Surrogate-model predictions

| Formula | Symmetry | Case | Theory | Remark | Result |
|---|---|---|---|---|---|
| Si-I | - | O-La pair (O<sub>i</sub>–La<sub>Si</sub>) | ML-predicted HSE | - | binding energy E<sub>b</sub> (neutral pair from neutral constituents, positive if bound) 0.65 eV |
| wurtzite AlN | - | aluminum divacancy (V<sub>Al</sub>–V<sub>Al</sub>) | estimated HSE | - | binding energy E<sub>b</sub> (neutral pair from neutral constituents, positive if bound) 0.84 eV |
| ordered Hf<sub>0.5</sub>Zr<sub>0.5</sub>O<sub>2</sub> | Pc | Co-vacancy pair (Co<sub>i</sub>–V<sub>Hf</sub>), an ordered alloy | ML-predicted HSE | shallow levels aren't counted | (+2/+3) level relative to the valence band maximum 0.98 eV |
| alpha-Al2O3 | R-3c | C on O's site next to Sc on Al's site | ML-predicted HSE | - | binding energy E<sub>b</sub> (E<sub>F</sub> at the CBM, positive if bound) 0.33 eV |
| zinc-blende GaSb | F-43m | K-Ga pair (K<sub>Ga</sub>–Ga<sub>Sb</sub>) | estimated HSE | shallow levels aren't counted | (0/+1) level relative to the valence band maximum 0.01 eV |
| zinc-blende GaP | F-43m | Te-Cu pair (Te<sub>P</sub>–Cu<sub>Ga</sub>) | estimated HSE | - | binding energy E<sub>b</sub> (Cu<sub>Ga</sub>′′ + Te<sub>P</sub><sup>•</sup> → (Cu<sub>Ga</sub>-Te<sub>P</sub>)′, positive if bound) 1.12 eV |
| rhombohedral perovskite LaAlO<sub>3</sub> | - | C-C pair (C<sub>i</sub>–C<sub>La</sub>) | surrogate HSE | - | binding energy E<sub>b</sub> (C<sub>La</sub>′ + C<sub>i</sub>′ → (C<sub>La</sub>-C<sub>i</sub>)′′, positive if bound) 3.85 eV |
| 4H-SiC | - | Ti-C pair (Ti<sub>Si</sub>–C<sub>Si</sub>) | ML-predicted HSE | - | binding energy E<sub>b</sub> (neutral pair from neutral constituents, positive if bound) 0.07 eV |
| zinc-blende ZnSe | - | vacancy-W pair (V<sub>Se</sub>–W<sub>Zn</sub>) | ML-HSE | shallow levels aren't counted | (+2/+3) level's depth below the conduction band minimum 1.99 eV |
| C | Fd-3m | Ni-Be pair (Ni<sub>i</sub>–Be<sub>C</sub>) | ML-HSE | - | binding energy E<sub>b</sub> (neutral pair from neutral constituents, positive if bound) 4.96 eV |
| AlAs | F-43m | Be migration by the interstitial mechanism, zinc-blende, charge +2 | surrogate HSE | - | migration barrier 0.5 eV |
| monoclinic ZrO<sub>2</sub> | P2<sub>1</sub>/c | Cr<sub>i</sub> diffusion, 2+ charge state | ML-estimated r²SCAN | - | migration barrier 2.72 eV |
| hexagonal GaN | - | As-As pair (As<sub>N</sub>–As<sub>Ga</sub>) | ML-predicted HSE | - | binding energy E<sub>b</sub> (E<sub>F</sub> at midgap, positive if bound) 0.46 eV |
| bixbyite In<sub>2</sub>O<sub>3</sub> | Ia-3 | N-Al pair (N<sub>i</sub>–Al<sub>In</sub>) | ML-predicted HSE | shallow levels aren't counted | (-1/0) level's depth below the conduction band minimum 0.16 eV |
| MgO | Fm-3m | Fe-Hf pair (Fe<sub>i</sub>–Hf<sub>Mg</sub>) | ML-predicted HSE | shallow levels aren't counted | (+4/+5) level relative to the valence band maximum 0.71 eV |
| β-Ga<sub>2</sub>O<sub>3</sub> | C2/m | Mn-Mg pair (Mn<sub>Ga</sub>–Mg<sub>Ga</sub>) | ML-estimated HSE | - | binding energy E<sub>b</sub> (Mg<sub>Ga</sub>′ + Mn<sub>Ga</sub><sup>×</sup> → (Mg<sub>Ga</sub>-Mn<sub>Ga</sub>)′, positive if bound) 0.09 eV |
| fluorite-type CaF<sub>2</sub> | Fm-3m | Pd<sub>i</sub> diffusion, 2+ charge state | ML-r²SCAN | - | migration barrier 2.06 eV |
| BN | F-43m | Be on B's site next to Ga on B's site | surrogate HSE | - | binding energy E<sub>b</sub> (Be<sub>B</sub>′ + Ga<sub>B</sub><sup>×</sup> → (Be<sub>B</sub>-Ga<sub>B</sub>)′, positive if bound) -0.16 eV |
| β-Si<sub>3</sub>N<sub>4</sub> | - | vacancy-Li pair (V<sub>Si</sub>–Li<sub>Si</sub>) | ML-predicted HSE | shallow levels aren't counted | (-7/-6) level's depth below the conduction band minimum 1.52 eV |
| 2H-WSe<sub>2</sub> | P6<sub>3</sub>/mmc | Mn-vacancy pair (Mn<sub>i</sub>–V<sub>W</sub>) | ML-predicted HSE | shallow levels aren't counted | (0/+1) level's depth below the conduction band minimum 0.97 eV |
| zinc-blende SiGe | F-43m | Ni on Ge's site next to P on Ge's site, an ordered alloy | ML-estimated HSE | - | binding energy E<sub>b</sub> (Ni<sub>Ge</sub><sup>×</sup> + P<sub>Ge</sub><sup>•</sup> → (Ni<sub>Ge</sub>-P<sub>Ge</sub>)<sup>•</sup>, positive if bound) 0.17 eV |
| cubic GaAs | - | Lu-Be pair (Lu<sub>Ga</sub>–Be<sub>Ga</sub>) | surrogate HSE | - | binding energy E<sub>b</sub> (E<sub>F</sub> at midgap, positive if bound) 0.1 eV |
| ferroelectric orthorhombic HfO<sub>2</sub> | - | Sn-Se pair (Sn<sub>Hf</sub>–Se<sub>O</sub>) | estimated HSE | shallow levels aren't counted | (-2/0) level's depth below the conduction band minimum 1.41 eV |
| rutile GeO<sub>2</sub> | P4<sub>2</sub>/mnm | Si-Al pair (Si<sub>Ge</sub>–Al<sub>Ge</sub>) | ML-HSE | - | binding energy E<sub>b</sub> (neutral pair from neutral constituents, positive if bound) 0.14 eV |